Formula	Space group	System	Functional	Remark	Result
Rh₆Mg₂SrO₁₂	Cm	-	ML-r2SCAN	-	shear modulus 57 GPa
Rh₆PdMg₅	Immm	-	ML-r2SCAN	-	plasma frequency 5.0 eV
Sn₄Zn₂MgC₂S₁₀O₅	P1̄	-	ML-r2SCAN	-	electronic permittivity by r2SCAN 5.0
LaScₓIn₁₋ₓO₃ (x = 0.5)/BaZrₓSn₁₋ₓO₃ (x = 0.75) heterojunction on a (001) LaSc₀.₅In₀.₅O₃ substrate	-	-	an ML model of a dielectric-dependent hybrid+SOC	this method failed a lab check	electron barrier from the first layer into the second -1.1 eV
AlAs₁₋ₓPₓ (x = 0.125)/In₀.₁₂₅Al₀.₃₁₂₅Ga₀.₅₆₂₅As₀.₇₅P₀.₂₅ heterojunction on a (001) GaAs substrate	-	-	ML-HSE06+SOC	this method failed a lab check	hole barrier from the first layer into the second -0.4 eV
amorphous NiPtAuP (atomic ratio Ni:Pt:Au:P = 35:22:10:33)	-	-	ML-r2SCAN	a learned potential made the glass	formation energy -0.3 eV/atom
InMgCsAs₂	C2/m	(010) slab	ML-r²SCAN+rVV10	-	ionization potential 3.6 eV
TaSc₅Sr₃O₁₃	Pnma	-	ML-r²SCAN, quasi-harmonic to first order	-	mean linear thermal expansion at 300 K by r2SCAN 8 10⁻⁶/K
Nb₃VB₄O₁₆	P4̄m2	temperature: 300	ML-r2SCAN	-	mean lattice thermal conductivity with one isotope of each element at 300 K by the Boltzmann equation in r2SCAN 31 W/(m K)
AgMg (110) on a MoO₂ (010) substrate	-	-	ML-r²SCAN+rVV10	this method failed a lab check	work of separation 1.6 J/m²
Ga₂YB₂₈	P1	-	ML-r2SCAN	-	electron effective mass 0.9 m_e
Fe₂TiP₂	R3̄	-	ML-r²SCAN, quasi-harmonic to first order	-	mean linear thermal expansion at 300 K by r2SCAN 10 10⁻⁶/K
Nb₂RhInO₆	P4/nmm	-	ML-r2SCAN	-	shear modulus 72 GPa
Ac₂FrAsTe₂	P3̄m1	-	ML-r²SCAN+D4	-	bulk modulus 34 GPa
CuBiP₂S₆	R3̄	-	ML-r²SCAN and r²SCAN+rVV10	-	electronic permittivity 7.2
Al₄As₃P	Pmm2	-	ML-r2SCAN	-	shear modulus 46 GPa
Y₂Te₃O₁₂	Pba2	-	ML-r2SCAN	-	static dielectric constant 10
CuFe₇Ba₃Se₁₄	P2₁3	-	ML-HSE06	-	electronic permittivity 7.7
FeNaO₂	P6₃mc	(112̄0) slab	ML-r2SCAN	-	surface energy 0.8 J/m2
InAs₁₋ₓPₓ (x = 0.25)/HgₓCd₁₋ₓS (x = 0.125) heterojunction on a (001) GaSb substrate	-	-	ML-HSE06+SOC	this method failed a lab check	electron barrier from the first layer into the second 0.2 eV
amorphous AsSbTe (atomic ratio As:Sb:Te = 10:4:86)	-	-	ML-r²SCAN+rVV10	a learned potential made the glass	density 5.7 g/cm³
amorphous Al–Si–O–N (31.5 at.% Al, 10.5 at.% Si, 37.7 at.% O and 20.3 at.% N)	-	-	ML-r²SCAN+rVV10	a learned potential made the glass	density 3.0 g/cm³
Be₃Hg₂Cu₂GeTe₈	C2	-	ML-HSE06	-	estimated band gap 0.8 eV
Tl2AcBiSe4	P2/m	-	ML-r²SCAN+rVV10	-	formation energy -1.0 eV/atom
Ni₆Be₂TaB₂As₄	P6̄2m	-	ML-r2SCAN	-	bulk modulus 174 GPa
Co (0001) on a CaWO₄ (001) substrate	-	-	ML-r²SCAN+rVV10 with HSE06 band edges	-	electron barrier 1.4 eV
La₂Si₂O₇ (011) (P2₁/c)/HfO₂ (110) (Fm3̄m) heterojunction	-	-	ML-r²SCAN+rVV10 with HSE06 band edges	-	valence offset (film less substrate) -0.6 eV
Ti2PdB3	P-3m1	-	ML-r2SCAN	-	shear modulus 128 GPa
FeGaIn₃MnO₉	Pmma	(100) slab	ML-r²SCAN+U	-	ionization potential 5.7 eV
P63/mmc Tm(10-10) on Pm-3m KMgH3(100)	-	-	ML-r²SCAN+rVV10 with HSE06 band edges	this method failed a lab check; 4f levels left out	electron barrier 0.9 eV
amorphous B55Ag21Al15Sn9 oxide	-	-	ML-r²SCAN+rVV10	a learned potential made the glass	formation energy -2.3 eV/atom
Ir₃FeZnV	Cmme	-	ML-r2SCAN	-	bulk modulus 256 GPa